Output of a DFT surrogate:

trigonal Ta$_{2}$C (10$\bar{1}$0) on hexagonal CdS (10$\bar{1}$0) by ML-r2SCAN+rVV10 with HSE06 band edges (remark: this method failed a lab check) → n-SBH 0.14 eV
amorphous P8Se71Te21 by ML-r²SCAN (remark: a learned potential made the glass) → static relative permittivity 15.2
WO$_{3}$–TeO$_{2}$ glass (79 mol% WO$_{3}$, 21 mol% TeO$_{2}$) by ML-r²SCAN (remark: a learned potential made the glass) → form. energy -2.04 eV/atom
GaSb$_{0.5}$As$_{0.5}$/AlSb$_{0.3125}$As$_{0.6875}$ heterojunction (substrate: InAs$_{0.625}$P$_{0.375}$(001)) by ML-HSE06 + SOC (remark: this method failed a lab check) → VBM of the first layer relative to the second layer 0.51 eV
YAg/ZnTe (110) metal-semiconductor junction by ML-r²SCAN → interfacial energy σ -1.03 J/m^2
amorphous Hf39La26Ni19Zr16 oxynitride with 6% N by ML-r2SCAN+rVV10 (remark: a learned potential made the glass) → Young's modulus 116 GPa
In$_{2}$O$_{3}$–Ga$_{2}$O$_{3}$–WO$_{3}$ glass (71.7 mol% In$_{2}$O$_{3}$, 17 mol% Ga$_{2}$O$_{3}$, 11.3 mol% WO$_{3}$) by ML-r2SCAN+rVV10 (remark: a learned potential made the glass) → ρ 6.69 g/cm³
face-centered cubic Ag (111)/rhombohedral Ti$_{2}$O$_{3}$ (0001) stack by ML-r2SCAN+rVV10 (remark: this method failed a lab check) → work of separation per unit area 1.70 J/m^2
Sc$_{5}$CaSe$_{8}$ (I$\bar{4}$, tetragonal) by ML-r2SCAN+rVV10 → bulk modulus K 69 GPa
InNi$_{2}$P (Pmmn, orthorhombic) by ML-r²SCAN → elastic shear modulus 52 GPa
P63/mmc V2AlC(0001) on P42/mnm MgSb2O6(001) by ML-r2SCAN+rVV10 with HSE06 band edges (remark: this method failed a lab check) → n-SBH 0.14 eV
Al$_{0.4375}$In$_{0.5625}$As/Ga$_{0.75}$Al$_{0.25}$As heterojunction (substrate: InP(110)) by ML-HSE06 + SOC (remark: this method failed a lab check) → CBM of the second layer relative to the first layer -0.20 eV
Si$_{0.69}$B$_{0.24}$Al$_{0.07}$O$_{0.74}$N$_{0.74}$ glass by ML-r²SCAN (remark: a learned potential made the glass) → static relative permittivity 5.84
1L PdS$_{2}$ in contact with Co (0001) by ML-r2SCAN+rVV10 with HSE06 band edges (remark: this method failed a lab check) → n-SBH 0.76 eV
TeRu$_{2}$O$_{6}$ (P2$_{1}$, monoclinic) by ML-r2SCAN+rVV10 → bulk modulus K 129 GPa
Mo$_{6}$NiSe$_{8}$ (P1, triclinic) by ML-r²SCAN → intraband plasma frequency 0.65 eV